Machine-learning estimates, not calculations

[surrogate r²SCAN+rVV10] tetragonal Pt3Ge(101)/cubic ZnSe(110) (remark: this method failed a lab check: work of separation): separation work = 1.16 J m⁻²